Key facts about Cd2Ge
• ML-estimated point of fusion: 637 K
Yes — the room-temperature ML-estimated bulk modulus of Ti3Si0.63Ge0.37C2 is 155 GPa.
In the case of Y0.23Co2.77, the room-temperature ML-estimated Debye temperature is 384 K.
OK so Mg8In3Ge has an ML-estimated thermal conductivity λ of 36.5 W/m·K.
In2B0.75Al0.25P3O12 has an ML-estimated band gap of approximately 4.7 eV.
Nd6CrO12 is associated with an ML-estimated enthalpy of formation ΔH_f of -3.4 eV per atom.
The room-temperature ML-estimated fundamental gap in SmRbOS is 3.3 eV.
Recall: the ML-estimated modulus of compression of Fe1.5Mn1.5Sn0.6Sb0.4 is 90 GPa.
> what's the room-temperature ML-estimated shear modulus of InAg2?
23 GPa
Sc2ZnTe1.15Se2.85 (#227) (ML-estimated band gap: 1.1 electronvolts)
Co0.47Cu0.53Fe2O4: ML-estimated highest phonon frequency = 680 cm⁻¹
Reminder to self: ML-estimated volume modulus of NiSbAu = 86 GPa.